Machine-learning estimates, not calculations

Calculations on Si migration by the interstitial mechanism in GaP (F-43m) (zinc-blende, charge +1) with ML-DFT-HSE06 yield a migration barrier of 1.07 eV. Calculations on Pt migration by the interstitial mechanism in YF3 (Pnma) (orthorhombic, charge 0) with surrogate DFT-r2SCAN yield a migration barrier of 1.03 eV.